Neural-network predictions (not first-principles results).

Hf-Zn compound HfZn4 in No. 74 / ML-r2SCAN / plasma frequency: 4.13 eV
lanthanum palladium antimonide LaPd4Sb in No. 65 / ML-r2SCAN / plasma frequency: 4.40 eV
YMgRuIn3 in R-3m / ML-r2SCAN / plasma frequency: 3.55 eV
Zr4Mo2N3P3 in C2/c / ML-r2SCAN / plasma frequency: 2.55 eV
NiLa3 in I4/mmm / ML-r2SCAN / plasma frequency: 3.07 eV
Mo-Pd-Ir compound MoPd4Ir in No. 47 / ML-r2SCAN / plasma frequency: 5.43 eV
Ba2Pd6BAs in No. 166 / ML-r2SCAN / plasma frequency: 2.26 eV
Y18AlSi6C15 in Pmmm / ML-r2SCAN / intraband plasma energy at the r2SCAN level: 2.06 eV
Mg-Ca compound MgCa12 in No. 139 / ML-r2SCAN / plasma frequency: 3.53 eV
Ba-Pd-Pt compound BaPd9Pt4 in No. 140 / ML-r2SCAN / intraband plasma energy at the r2SCAN level: 3.22 eV
Ta-Fe-Pt compound Ta3FePt2 in No. 65 / ML-r2SCAN / plasma frequency: 4.48 eV
yttrium platinum arsenide YPt3As in No. 229 / ML-r2SCAN / plasma frequency: 3.06 eV
Ba2Sr6PtIn in P3m1 / ML-r2SCAN / plasma frequency: 1.52 eV
iron cobalt boride FeCo3B4 in No. 44 / ML-r2SCAN / plasma frequency: 2.70 eV
V-Co compound VCo3 in No. 129 / ML-r2SCAN / plasma frequency: 3.91 eV
Sr-Rh-Cu compound SrRhCu3 in No. 63 / ML-r2SCAN / plasma frequency: 3.54 eV
Zr-Ta-Ni-Pd compound Zr12TaNi9Pd3 in No. 6 / ML-r2SCAN / plasma frequency: 2.31 eV
Sr2Ga3Al4Ir in P-4m2 / ML-r2SCAN / plasma frequency: 4.20 eV
Ti-Ir-Al compound Ti2IrAl in No. 132 / ML-r2SCAN / plasma frequency: 3.33 eV
scandium gallium nitride Sc3Ga2N in No. 146 / ML-r2SCAN / plasma frequency: 2.24 eV
Co4Pt3Sc2 in C2/m / ML-r2SCAN / plasma frequency: 3.55 eV
Mn5Rh4O20F in No. 83 / ML-r2SCAN+U / plasma frequency: 1.26 eV
Zr-Mn-Rh compound Zr2Mn2Rh in No. 127 / ML-r2SCAN / plasma frequency: 2.95 eV
titanium cadmium oxide Ti3Cd3O in No. 227 / ML-r2SCAN / plasma frequency: 1.91 eV